Within ML-HSE06 + SOC, the In0.625Ga0.375As0.4375P0.5625/Cd0.1875Mg0.8125Se heterojunction, pseudomorphic on InP(001) (remark: this method failed a lab check) is found to have a valence-band edge of In0.625Ga0.375As0.4375P0.5625 above that of Cd0.1875Mg0.8125Se of 1.35 eV.
the In0.125Ga0.875As0.625Sb0.375/Cd0.125Mg0.875Se heterojunction, pseudomorphic on InP(110) was studied in ML-HSE06 + SOC (remark: this method failed a lab check), where its valence-band edge of In0.125Ga0.875As0.625Sb0.375 above that of Cd0.125Mg0.875Se equals 2.07 eV.
the In0.125Ga0.875As/Al0.625Ga0.375As0.25P0.75 heterojunction, pseudomorphic on GaAs(001) was studied in ML-HSE06 + SOC (remark: this method failed a lab check), where its valence-band edge of In0.125Ga0.875As above that of Al0.625Ga0.375As0.25P0.75 equals 0.64 eV.
the GaN/In0.375Al0.5Ga0.125N heterojunction, pseudomorphic on Al0.35Ga0.65N(10−10) was studied in ML-HSE06 + SOC (remark: this method failed a lab check), where its valence-band edge of GaN above that of In0.375Al0.5Ga0.125N equals -0.14 eV.